{"compound": "monoclinic PtSiS₄", "space_group": "#10", "method": "ML-r²SCAN+rVV10", "Young's modulus of elasticity [GPa]": 80}
{"compound": "monoclinic BaZrCrN₄", "space_group": "#11", "method": "ML-r²SCAN+SOC", "r2SCAN+SOC band gap [eV]": 1.6}
{"compound": "cubic dipotassium monosulfide", "space_group": "#224", "method": "ML-r2SCAN meta-GGA", "electron polaron effective mass [m₀]": 0.6}
{"compound": "tetragonal ScMg₄Ag", "space_group": "#123", "method": "ML-r2SCAN meta-GGA", "ν": 0.27}
{"compound": "tetragonal Rb₃CdH₅", "space_group": "#140", "method": "ML-r2SCAN meta-GGA", "ionic dielectric constant ε_ion": 6}
{"compound": "monoclinic MgP₂", "space_group": "#14", "system": "T = 300 K", "method": "ML-r2SCAN meta-GGA", "phonon thermal conductivity [W/(m·K)]": 11}
{"compound": "triclinic Na₂KIn₃F₁₂", "space_group": "#2", "method": "ML-r2SCAN meta-GGA", "mh* (∥ c) [m₀]": 15}
{"compound": "rhombohedral YIrH₆", "space_group": "#166", "method": "ML-r²SCAN shifted to the HSE06 gap", "Δn(λ → ∞)": 0.05}
{"compound": "orthorhombic RbGdHgS₃", "space_group": "#63", "method": "ML-r²SCAN+rVV10", "maximum on-site magnetic moment [μB]": 7}
{"compound": "tetragonal Ca₂MgAl₅Sn₄Rh₅", "space_group": "#139", "method": "ML-r2SCAN meta-GGA", "density of electronic states at εF [per eV per atom]": 0.37}
{"compound": "monoclinic VGeAsO₆", "space_group": "#4", "method": "ML-r²SCAN+U", "maximum on-site magnetic moment [μB]": 1.4}
{"compound": "bcc Nb(100)/cubic GaAs(100) junction", "method": "ML-r²SCAN+rVV10", "interfacial dipole shift [eV]": -1.5}